# A fitted model's guesses for real and hypothetical materials

potassium yttrium silver sulfide KY<sub>2</sub>AgS<sub>4</sub> in Cmcm, neutral missing K atom, potassium-rich environment
functional: ML-r²SCAN+rVV10
formation energy E<sub>f</sub>: 3.68 eV

cesium manganese selenide CsMnSe<sub>2</sub> in P6<sub>2</sub>22, missing Cs atom
functional: ML-r²SCAN with HSE06 band edges
remark: further charges may be stable
E(0/-1) - E<sub>VBM</sub>: 0.41 eV

Hf4CuSi4 on AlGaN2(0001)
functional: ML-r2SCAN meta-GGA
areal energy density of the interface: 0.26 J m-2

Gd-Pt-Au compound GdPtAu in P-62m, (30-31) facet
functional: ML-r2SCAN meta-GGA
surface formation energy: 1.17 J m-2

amorphous Ca<sub>0.7</sub>Sc<sub>0.3</sub>O<sub>1.15</sub>/Ge interface
functional: ML-r²SCAN with hybrid band edges
remark: a learned potential made the glass; this method failed a lab check
ΔE<sub>c</sub> (Ca<sub>0.7</sub>Sc<sub>0.3</sub>O<sub>1.15</sub> relative to Ge): 2.39 eV

Mo(110)/single-layer BiOCl junction
functional: ML-r²SCAN+rVV10
rigid work of separation: 0.89 J m-2

Sr4CaY3Te8 in R-3m
functional: ML-r²SCAN+rVV10
plasma energy: 3.43 eV

Nd2Zn in Pnma, (001) surface
functional: ML-r2SCAN meta-GGA
workfunction: 2.87 eV

amorphous La<sub>0.51</sub>Y<sub>0.3</sub>Si<sub>0.19</sub>O<sub>1.59</sub>
functional: ML-r²SCAN+rVV10
remark: a learned potential made the glass
Young's modulus E: 87 GPa

barium lead tin oxide Ba<sub>3</sub>PbSn<sub>2</sub>O<sub>9</sub> in P-3m1, neutral missing Pb atom, lead-rich environment
functional: ML-r²SCAN+rVV10
formation energy E<sub>f</sub>: 7.91 eV

Ag2HgSnSe3S in Cm, neutral S vacancy, S-rich
functional: ML-r²SCAN+rVV10
formation energy E<sub>f</sub>: 1.53 eV

Nb3SeI3Br3Cl in P3m1
functional: ML-HSE06 hybrid DFT
predicted electronic band gap: 1.47 eV

RbMgSbTe<sub>3</sub> in P2<sub>1</sub>/m
functional: ML-HSE06 hybrid DFT
predicted electronic band gap: 1.57 eV

ZrNi/GaN(0001)
functional: ML-r2SCAN meta-GGA
areal energy density of the interface: -0.19 J m-2

RbHTeO<sub>3</sub> in P2/m
functional: ML-HSE06 hybrid DFT
predicted electronic band gap: 4.65 eV

amorphous Zn65Al22Zr13 oxide
functional: ML-r²SCAN+rVV10
remark: a learned potential made the glass
Young's modulus E: 104 GPa

Ba4KAuO6 in P-1, Au vacancy
functional: ML-HSE06 hybrid DFT
remark: further charges may be stable
E(+1/0) - E<sub>VBM</sub>: 0.92 eV

amorphous Mo46Nb23Ti20Li11 oxide
functional: ML-r²SCAN+rVV10
remark: a learned potential made the glass
density ρ: 4.39 g/cm^3

ZrW2 on c-BN(001)
functional: ML-r2SCAN meta-GGA
areal energy density of the interface: 3.35 J m-2

strontium silver manganese chloride SrAg<sub>2</sub>MnCl<sub>6</sub> in R-3
functional: ML-r²SCAN+U+rVV10
effective mass of holes: 5.2 mₑ

Cr-Pd-Sn compound CrPd<sub>12</sub>Sn<sub>3</sub> in P4/mmm, (001) facet
functional: ML-r2SCAN meta-GGA
workfunction: 4.52 eV

Li<sub>2</sub>Si<sub>3</sub>O<sub>7</sub> in Cmc2<sub>1</sub>
functional: ML-r2SCAN meta-GGA
G-modulus: 41.6 GPa

La12Co6Cu in Im-3
functional: ML-r2SCAN meta-GGA
G-modulus: 11.5 GPa

copper scandium oxide CuScO<sub>2</sub> in P6<sub>3</sub>/mmc
functional: ML-r2SCAN meta-GGA
remark: without LO-TO splitting
highest Γ-point phonon frequency: 741 cm-1